Estimates for ideal, clean interfaces

NbN (101̄1) (P6̄m2) grown on Ba₂Bi₂O₅ (100) (P2₁/c); estimated r²SCAN+rVV10 (remark: this method failed a lab check: work of separation); separation work: 2.15 J m⁻²